formula & symmetry & case & functional & remark & result \\
\hline
amorphous Ti74Hf26 oxide & - & - & ML-r²SCAN+rVV10 & a learned potential made the glass & gravimetric density 5.50 g cm⁻³ \\
intermetallic PrPdSn & P$\bar{6}$2m & - & ML-r2SCAN & - & B$_0$ 92 GPa \\
non-crystalline Ge$_{0.06}$As$_{0.12}$Sb$_{0.19}$S$_{0.63}$ & - & - & ML-r2SCAN & a learned potential made the glass & dielectric constant κ (static) 12.3 \\
FePdB (iron palladium boride) & C2/m & (11$\bar{1}$) face & ML-r2SCAN & - & E$_{vac}$ − E$_F$ 4.66 eV \\
Rb$_5$Mg$_3$Fe$_{10}$P$_6$F$_3$ & I4/m & - & ML-r2SCAN & - & predicted E$_g$ 0.00 eV \\
Ag3Al(PO4)2 & P-1 & - & ML-r²SCAN+U & - & E$_f$ -2.00 eV per atom \\
TiB2 on Si(001) & - & - & ML-r²SCAN with HSE06 band edges & this method failed a lab check & Schottky barrier height for electrons 0.42 eV \\
non-crystalline Zr$_{0.16}$Si$_{0.36}$N$_{0.48}$ (2.854 g/cc) & - & - & ML-r2SCAN & a learned potential made the glass & dielectric constant κ (static) 12.8 \\
amorphous SiO$_2$/HfO$_2$ interface modified by an oxide layer of 75 at.% U and 25 at.% Nd on a cation basis & - & - & ML-r2SCAN & a learned potential made the glass; this method failed a lab check; the HfO2 is largely crystalline & ΔV$_T$ -0.237 V \\
PHF4 & Fmm2 & - & ML-r2SCAN & - & total (electronic + ionic) dielectric constant 3.73 \\
CaZrO3/NaSbO3 on KNbO3(001) & - & - & an ML model of a dielectric-dependent hybrid with spin–orbit coupling & this method failed a lab check & ΔE$_v$ (first layer relative to the second layer) 0.19 eV \\
non-crystalline Al$_{0.41}$Ta$_{0.36}$Sc$_{0.23}$O$_{1.86}$ & - & - & an ML model of a learned potential & - & specific mass 5.27 g cm⁻³ \\